| formula | symmetry | functional | predicted band gap [eV] |
|---|---|---|---|
| BaGa2GeS6 | P1, No. 1 | ML-r2SCAN+rVV10 | 3.00 |
| AmIr2O8 | P-3m1, No. 164 | ML-r2SCAN+rVV10 | 0.00 |